Estimated by a model fitted to DFT

[surrogate HSE06] diamond cubic Si (space group Fd-3m), Y on Si's site next to interstitial Cr (remark: shallow levels aren't counted): (2+/1+) CTL above the VBM = 0.11 eV